ML-r2SCAN+rVV10 with HSE06 band edges gives Rh on Se's site in MgCdTeSe (R3m) (remark: further charges may be stable) a transition level above valence band (0/-1) of 0.70 eV.
ML-DFT-HSE06 gives Se vacancy in CuMg2AlSe4 (I-42m) (remark: further charges may be stable) a transition level above valence band (0/-1) of 2.52 eV.
ML-r2SCAN+rVV10 with HSE06 band edges predicts that a lithium atom occupying a zinc lattice site in ordered Cd0.5Zn0.5S (#8) (remark: further charges may be stable) has a transition level above valence band (0/-1) of 0.18 eV.
ML-DD-RSH-CAM gives a missing hydrogen atom in NaZn2Si3O8(OH) (#14) (remark: further charges may be stable) a transition level above valence band (0/-1) of 3.70 eV.
ML-DFT-HSE06 predicts that a magnesium atom occupying an aluminum lattice site in ordered CuIn0.5Al0.5Se2 (#14) (remark: further charges may be stable) has a transition level above valence band (0/-1) of 0.07 eV.
ML-r2SCAN+rVV10 with HSE06 band edges predicts that a phosphorus atom occupying a sulfur lattice site in ordered AgAlTe1.5S0.5 (#5) (remark: further charges may be stable) has a transition level above valence band (0/-1) of 0.61 eV.
ML-DFT-HSE06 gives a nitrogen atom occupying a sulfur lattice site in LaCuTeS (#14) (remark: further charges may be stable) a transition level above valence band (0/-1) of 0.00 eV.
ML-DFT-HSE06 gives Hf on La's site in LaOF (P4/nmm) (remark: further charges may be stable) a transition level above valence band (0/-1) of 4.89 eV.
ML-r2SCAN+rVV10 with HSE06 band edges predicts that a nickel atom occupying a mercury lattice site in ordered Hg0.25Cd0.75Te (#115) (remark: further charges may be stable) has a transition level above valence band (0/-1) of 0.97 eV.
ML-r2SCAN+rVV10 with HSE06 band edges gives a lithium atom occupying a magnesium lattice site in Ag2MgSiTe2Se2 (#5) (remark: further charges may be stable) a transition level above valence band (0/-1) of 0.10 eV.
ML-DFT-HSE06 predicts that a missing nitrogen atom in VAg9S3N2O9 (#161) (remark: further charges may be stable) has a transition level above valence band (0/-1) of 1.49 eV.
ML-DD-RSH-CAM predicts that a potassium atom occupying a barium lattice site in BaCO3 (#62) (remark: further charges may be stable) has a transition level above valence band (0/-1) of 2.25 eV.
ML-DFT-HSE06 gives a missing nitrogen atom in Ba2Sn5N8 (#31) (remark: further charges may be stable) a transition level above valence band (0/-1) of 1.78 eV.
ML-DFT-HSE06 predicts that N on O's site in Ba2TiSnSi2O10 (P-1) (remark: further charges may be stable) has a transition level above valence band (0/-1) of 2.03 eV.
ML-r2SCAN+rVV10 with HSE06 band edges gives a hydrogen interstitial defect in Y3Au3Bi4 (#220) (remark: further charges may be stable) a transition level above valence band (0/-1) of 0.64 eV.
ML-DFT-HSE06 predicts that S on F's site in BaMgF4 (Cmc21) (remark: further charges may be stable) has a transition level above valence band (0/-1) of 4.52 eV.